ML-DFT-r2SCAN gives an In₃Mo/Al₂O₃ gate stack (remark: a learned potential made the glass; this method failed a lab check) an effective workfunction Φ_eff of 4.0 eV.

ML-DFT-r2SCAN gives crystalline PtTc on amorphous HfO2 (remark: a learned potential made the glass; this method failed a lab check) an effective workfunction Φ_eff of 4.7 eV.

ML-DFT-r2SCAN gives CdTa on amorphous Al2O3 (remark: a learned potential made the glass; this method failed a lab check) an effective workfunction Φ_eff of 3.8 eV.

ML-DFT-r2SCAN gives a Pt₃Rh/SiO₂ gate stack (remark: a learned potential made the glass; this method failed a lab check) an effective workfunction Φ_eff of 5.1 eV.